Compound & Symmetry & System & Functional & Remark & Result \\
\hline
β-Al1.25In0.5Ga0.25O3/β-Al0.5Ga1.5O3 on β-Al0.25In0.25Ga1.5O3(010) & - & - & an ML model of a dielectric-dependent hybrid + spin-orbit coupling & this method failed a lab check & conduction band lineup (β-Al$_{0.5}$Ga$_{1.5}$O$_{3}$ measured from β-Al$_{1.25}$In$_{0.5}$Ga$_{0.25}$O$_{3}$) 0.02 eV \\
technetium iron silicide Tc$_{3}$Fe$_{9}$Si$_{4}$ & P6$_{3}$/mcm & (0001) face & ML-DFT-r2SCAN & - & surface energy per unit area 2.14 J m-2 \\
K$_{3}$O$_{2}$S$_{2}$V & P2$_{1}$/c & - & an ML model of a calculation of effective masses (r2SCAN on HSE06's structure, without spin-orbit coupling) & - & mean hole effective mass m$_{h}$* 6.7 mₑ \\
Hf2InP & P4/mmm & - & ML-DFT-r2SCAN & - & formation energy per atom -0.72 eV/atom \\
Ni-Cu compound NiCu & P4/mmm & (110) face & ML-DFT-r2SCAN & - & electron work function 4.72 eV \\
C$_{12}$H$_{19}$S$_{3}$O$_{5}$ & C2 & - & ML-r2SCAN+rVV10 & - & electron effective mass m* 10.4 mₑ \\
Pu-Ga-Fe-Ni compound Pu$_{3}$Ga$_{6}$Fe$_{6}$Ni & C2 & - & ML-r2SCAN, quasi-harmonic to first order & - & mean linear thermal expansion coefficient at room temperature from r2SCAN 13.4 10⁻⁶/K \\
Sr4Er3GaF20 & P21/c & - & ML-DFT-r2SCAN & 4f levels left out & predicted bandgap energy 7.35 eV \\
aluminum orthoborate & R$\bar{3}$ & (0001) face & ML-r2SCAN+D4 & - & ionization energy 6.87 eV \\
Hf2CuFe3 & R-3m & - & ML-DFT-r2SCAN & - & formation energy per atom -0.15 eV/atom \\
amorphous 38.8La$_{2}$O$_{3}$·26.4Ta$_{2}$O$_{5}$·34.7TiO$_{2}$ & - & - & ML-r2SCAN with HSE06's shift & a learned potential made the glass; this method failed a lab check & predicted Tauc gap 4.68 eV \\
VNi2Ga on ZnO(0001) & - & - & ML-r2SCAN with HSE06 band edges & this method failed a lab check & n-type SBH -0.62 eV \\
NiPdCuZn & F-43m & (100) surface & ML-DFT-r2SCAN & - & electron work function 4.45 eV \\
amorphous 59SiO$_{2}$·26GeO$_{2}$·15CaO & - & - & ML-r2SCAN+rVV10 & a learned potential made the glass & elastic modulus 61 GPa \\
ordered Ga$_{0.5}$Al$_{0.5}$As & P3m1 & As vacancy (V$_{As}$) diffusion, ion charge: -3, path: the easiest & ML-HSE06 on a learned potential's paths & - & barrier height for migration 1.84 eV \\
W(110)/Sn-terminated orthorhombic perovskite-type CaSnO$_{3}$(010) stack & - & - & ML-r2SCAN+rVV10 & this method failed a lab check & interfacial work of separation 3.20 J m-2 \\